Surrogate-model predictions

* Pmc21 InGaN2(010) [wurtzite (10-10)] on R-3c Fe2O3(01-12): ML-estimated r²SCAN+rVV10 separation work 1.42 J/m²
* cubic NdHg (111)/orthorhombic ZrGe2 (010): ML-estimated r²SCAN+rVV10 separation work 2.29 J/m²
* cubic Mo (111)/cubic LaTe (100): ML-estimated r²SCAN+rVV10 separation work 1.86 J/m²
* orthorhombic CuTe (001)/tetragonal PrOBr (001): ML-estimated r²SCAN+rVV10 (remark: this method failed a lab check: work of separation) separation work 0.26 J/m²
* hexagonal ScAl3C3 (0001)/cubic Ba2MgWO6 (111): ML-estimated r²SCAN+rVV10 separation work 2.66 J/m²
* P63/mmc Tc(10-10) on Im-3m W(111): ML-estimated r²SCAN+rVV10 separation work 5.3 J/m²
* orthorhombic YSi (111)/hexagonal Pt2Si3 (0001): ML-estimated r²SCAN+rVV10 separation work 2.62 J/m²
* tetragonal Nb4N5 (001)/hexagonal Zr2InN (0001): ML-estimated r²SCAN+rVV10 separation work 3.85 J/m²
* Mg (0001) on a LaAlO3 (11−20) substrate: ML-estimated r²SCAN+rVV10 (remark: this method failed a lab check: a work of adhesion's change between two substrates) ideal work of separation (W_sep) 0.91 J/m²
* cubic KTaO3 (110)/cubic InP (110): ML-estimated r²SCAN+rVV10 separation work 1.08 J/m²
* cubic TmTl (110)/tetragonal Ti5Te4 (110): ML-estimated r²SCAN+rVV10 separation work 1.22 J/m²
* Imm2 Cu2GeTe3(101) on Fd-3m C(110): ML-estimated r²SCAN+rVV10 (remark: this method failed a lab check: work of separation) separation work 2.33 J/m²
* I4mm Pb2ZrTiO6(100) [perovskite (110)] on Fm-3m BaO(100): ML-estimated r²SCAN+rVV10 separation work 0.96 J/m²
* P63/mmc Ta2AlC(0001) on Fm-3m Rb2Se(111): ML-estimated r²SCAN+rVV10 (remark: this method failed a lab check: work of separation) separation work 0.44 J/m²
* hexagonal Nd (0001)/orthorhombic Ni2Si (001): ML-estimated r²SCAN+rVV10 separation work 3.46 J/m²
* orthorhombic ZrO2 (100)/tetragonal Cu2ZnGeS4 (001): ML-estimated r²SCAN+rVV10 separation work 0.98 J/m²
* monoclinic Ni3Sn4 (001)/tetragonal InGaSb2 (100) [zincblende (110)]: ML-estimated r²SCAN+rVV10 (remark: this method failed a lab check: work of separation) separation work 1.11 J/m²
* P63/mmc Ti2GaN(0001) on P-31c Ti3O(0001): ML-estimated r²SCAN+rVV10 separation work 4.78 J/m²
* tetragonal CuAl2 (101)/orthorhombic GeSe (100): ML-estimated r²SCAN+rVV10 (remark: this method failed a lab check: work of separation) separation work 0.74 J/m²
* rhombohedral NaRhO2 (10-14)/cubic RbHgF3 (110): ML-estimated r²SCAN+rVV10 separation work 1.01 J/m²
* Fm-3m CaS(100) on R-3m NaErS2(10-14): ML-estimated r²SCAN+rVV10 separation work 1.16 J/m²
* tetragonal In (101)/hexagonal Na3P (0001): ML-estimated r²SCAN+rVV10 (remark: this method failed a lab check: work of separation) separation work 0.92 J/m²
* Ta (110) on a TaC (110) substrate: ML-estimated r²SCAN+rVV10 (remark: this method has passed no lab check, and failed one on pairs that react) ideal work of separation (W_sep) 5.34 J/m²
* hexagonal Pt2Ge (10-10)/hexagonal CdS (11-20): ML-estimated r²SCAN+rVV10 (remark: this method failed a lab check: work of separation) separation work 1.2 J/m²